- crystalline IrW–a-HfO2 interface: ML-r²SCAN (remark: a learned potential made the glass) unrelaxed work of separation 2.9 J/m²
- P-3m1 MgI2(0001) on Immm CsS(101), fit 2: ML-r²SCAN+rVV10 with HSE06 band edges valence offset (film less substrate) -3.0 eV
- amorphous Al67La23Si10 oxynitride with 16% N: ML-r²SCAN (remark: a learned potential made the glass) static dielectric constant 13
- BiAgCu4 (space group F-43m): ML-r²SCAN energy of formation 0.1 eV per atom
- (001)-oriented Sn5AgZn2Sr4 surface (space group P-1): ML-RPBE adsorption energy of C by RPBE 3.8 eV
- CuInSn2 (space group R3m): ML-r²SCAN energy of formation 0.1 eV per atom
- Fr2AtO2Br4 (space group P-1): ML-r²SCAN+rVV10 and HSE06 static permittivity 8
- film of cubic CsBr (110) on cubic Na3OCl (110): ML-r²SCAN+rVV10 (remark: this method failed a lab check) work of separation 0.5 J/m²